# Values estimated by a neural network for known or invented materials

When orthorhombic Fe₇SiTi₄ (120) [Pmm2] is calculated with ML-r2SCAN, the surface energy is 2.50 J m-2.
When monoclinic O₂RaZn [Cc] is calculated with ML-r2SCAN+rVV10, averaged at 300 K, the average hole effective mass is 2.84 m_0.